crystal, symmetry, case, method, remark, result
orthorhombic BeCr3Cd2O6, Cmc2_1, for T = 300 K, ML-DFT (r2SCAN), -, median lifetime (heat carriers) 14.7 ps
tetragonal Sb4Cu3, I4/mmm, -, ML-DFT (r2SCAN), "probably metallic, and in good metals electrons carry most of the heat", minimum lattice thermal conductivity 0.545 W/(m K)
Ni(001) on NbC(001) (rock salt structure), -, -, ML-r2SCAN+rVV10, this method failed a lab check, contact angle 79 degrees
tetragonal HfPd2Ag, I4/mmm, -, ML-DFT (r2SCAN), -, permittivity at 633 nm (ε2) 21.2